{"compound": "La3RhIrRuSn3", "space_group": "R-3m, No. 166", "method": "ML-r²SCAN", "states at the Fermi level [per eV per atom]": 0.7}
{"compound": "Y2AlSn", "space_group": "P21/m", "method": "ML-r²SCAN", "states at the Fermi level [per eV per atom]": 0.62}
{"compound": "Co2HfY", "space_group": "P-3m1, No. 164", "method": "ML-r²SCAN", "states at the Fermi level [per eV per atom]": 0.50}
{"compound": "Fe4CrSi3", "space_group": "I4/mcm, No. 140", "method": "ML-r²SCAN", "states at the Fermi level [per eV per atom]": 0.49}
{"compound": "Al5VIn6", "space_group": "Immm", "method": "ML-r²SCAN", "states at the Fermi level [per eV per atom]": 0.38}
{"compound": "Ta3MoIr2", "space_group": "Fmm2, No. 42", "method": "ML-r²SCAN", "states at the Fermi level [per eV per atom]": 0.69}
{"compound": "Ba8Sr3Pu6Ag5C12N2", "space_group": "Cm, No. 8", "method": "ML-r²SCAN", "states at the Fermi level [per eV per atom]": 0.34}
{"compound": "LaPdAl6", "space_group": "P4/mmm", "method": "ML-r²SCAN", "states at the Fermi level [per eV per atom]": 0.23}
{"compound": "RhV6Cu", "space_group": "P4/mmm, No. 123", "method": "ML-r²SCAN", "states at the Fermi level [per eV per atom]": 0.9}
{"compound": "MgNi3B2", "space_group": "P6222, No. 180", "method": "ML-r²SCAN", "states at the Fermi level [per eV per atom]": 0.18}
{"compound": "Ni6Mg5Ga", "space_group": "Cmmm, No. 65", "method": "ML-r²SCAN", "states at the Fermi level [per eV per atom]": 0.33}
{"compound": "YAl2Ga4Si6", "space_group": "Pm, No. 6", "method": "ML-r²SCAN", "states at the Fermi level [per eV per atom]": 0.20}
{"compound": "Y4Zn2Pd", "space_group": "R-3m, No. 166", "method": "ML-r²SCAN", "states at the Fermi level [per eV per atom]": 0.63}
{"compound": "Ti3Co2Pt", "space_group": "P4/mmm, No. 123", "method": "ML-r²SCAN", "states at the Fermi level [per eV per atom]": 0.8}
{"compound": "Dy2Ta3TlGa4", "space_group": "P2/m, No. 10", "method": "ML-r²SCAN", "states at the Fermi level [per eV per atom]": 0.49}
{"compound": "La12CoRh7N4", "space_group": "Cmmm", "method": "ML-r²SCAN", "states at the Fermi level [per eV per atom]": 0.32}
{"compound": "YGa3", "space_group": "Pm-3m, No. 221", "method": "ML-r²SCAN", "states at the Fermi level [per eV per atom]": 0.43}
{"compound": "TiAl2Ag2Au6", "space_group": "F-43m, No. 216", "method": "ML-r²SCAN", "states at the Fermi level [per eV per atom]": 0.37}
{"compound": "Si6MnAl2", "space_group": "P-62m, No. 189", "method": "ML-r²SCAN", "states at the Fermi level [per eV per atom]": 0.27}
{"compound": "TiCrPt", "space_group": "Imma", "method": "ML-r²SCAN", "states at the Fermi level [per eV per atom]": 0.8}
{"compound": "Ca2PdAg", "space_group": "P4/mmm, No. 123", "method": "ML-r²SCAN", "states at the Fermi level [per eV per atom]": 0.42}
{"compound": "YMo6Te8", "space_group": "Ima2", "method": "ML-r²SCAN", "states at the Fermi level [per eV per atom]": 0.46}
{"compound": "HfSi7Ru7Rh", "space_group": "R-3, No. 148", "method": "ML-r²SCAN", "states at the Fermi level [per eV per atom]": 0.33}
{"compound": "Nb4CrB2S", "space_group": "C2/c", "method": "ML-r²SCAN", "states at the Fermi level [per eV per atom]": 0.42}
{"compound": "PdCuIn4", "space_group": "I4/mcm", "method": "ML-r²SCAN", "states at the Fermi level [per eV per atom]": 0.36}
{"compound": "TaCuZn", "space_group": "Imma, No. 74", "method": "ML-r²SCAN", "states at the Fermi level [per eV per atom]": 0.58}
{"compound": "YIn2GeSi", "space_group": "Pnnm", "method": "ML-r²SCAN", "states at the Fermi level [per eV per atom]": 0.36}
{"compound": "MgIr5Zn7", "space_group": "Imm2, No. 44", "method": "ML-r²SCAN", "states at the Fermi level [per eV per atom]": 0.44}
{"compound": "CaLa6Y12", "space_group": "R-3", "method": "ML-r²SCAN", "states at the Fermi level [per eV per atom]": 1.1}
{"compound": "Ba2Sc2In7Ag3Au", "space_group": "Cmcm", "method": "ML-r²SCAN", "states at the Fermi level [per eV per atom]": 0.42}
{"compound": "Mn2Be4Zn12CuNi10", "space_group": "P3, No. 143", "method": "ML-r²SCAN", "states at the Fermi level [per eV per atom]": 0.32}
{"compound": "La2Au4InSi3", "space_group": "P-4m2, No. 115", "method": "ML-r²SCAN", "states at the Fermi level [per eV per atom]": 0.33}